Learned estimates of DFT results for real and hypothetical materials.

Compound	Symmetry	Method	G-modulus [GPa]
C8H18Cu2I2N2	P21/c	ML-r²SCAN+rVV10	6.1
ErAu3Al7	R-3c	ML-r2SCAN meta-GGA	70
Ag2RhZn4	Cmmm	ML-r2SCAN meta-GGA	37.7
Ca8Ga3Ir2	C2/m	ML-r²SCAN+rVV10	16.5